According to ML-DFT (r2SCAN), rhombohedral Ca4ZnTe5 (R3m) has an average LTC at 300 K excluding isotope scattering, from r2SCAN Boltzmann transport calculations of 1.5 W/mK. At the ML-DFT (r2SCAN) level, orthorhombic La3ScS6 (Pnnm) (for T = 300 K) shows a lattice contribution to thermal conductivity in the isotopically pure limit of 2.0 W/mK. At the ML-r2SCAN+rVV10 level, trigonal Bi4Al2S9 (P-3c1) shows an average LTC at 300 K excluding isotope scattering, from r2SCAN Boltzmann transport calculations of 1.3 W/mK. At the ML-DFT (r2SCAN) level, orthorhombic Ag2HgGeSe3S (Pmn21) (for T = 300 K) shows a lattice contribution to thermal conductivity in the isotopically pure limit of 0.32 W/mK. At the ML-r2SCAN+rVV10 level, monoclinic Bi24TcSb7Se48 (Cm) (for T = 300 K) shows a lattice contribution to thermal conductivity in the isotopically pure limit of 0.7 W/mK. At the ML-DFT (r2SCAN) level, dmitryivanovite (CaAl2O4) (temperature: 300) shows an average LTC at 300 K excluding isotope scattering, from r2SCAN Boltzmann transport calculations of 2.6 W/mK. At the ML-r2SCAN+rVV10 level, monoclinic TlCl3 (C2/m) (for T = 300 K) shows a lattice contribution to thermal conductivity in the isotopically pure limit of 1.0 W/mK. At the ML-DFT (r2SCAN) level, trigonal GaSiCP (P3m1) shows an average LTC at 300 K excluding isotope scattering, from r2SCAN Boltzmann transport calculations of 141 W/mK. According to ML-DFT (r2SCAN), trigonal YCu3O3 (P321) (for T = 300 K) has a lattice contribution to thermal conductivity in the isotopically pure limit of 1.8 W/mK. According to ML-DFT (r2SCAN), NiSeO4 (Pc) (at 300 K) has a lattice contribution to thermal conductivity in the isotopically pure limit of 5 W/mK. At the ML-DFT (r2SCAN) level, monoclinic ordered Na0.5Li0.5Si (C2/c) (temperature: 300) shows an average LTC at 300 K excluding isotope scattering, from r2SCAN Boltzmann transport calculations of 1.1 W/mK. At the ML-DFT (r2SCAN) level, monoclinic Li5US5 (C2/m) shows an average LTC at 300 K excluding isotope scattering, from r2SCAN Boltzmann transport calculations of 3 W/mK.